Rough figures, taken from calculations and perturbed at random

Within approximate HSE06, Sr on Hf's site next to interstitial Li in monoclinic HfO2 (remark: at or just beyond a band edge in HSE06) is found to have a -1/-2 thermodynamic level (from VBM) of 5.63 eV.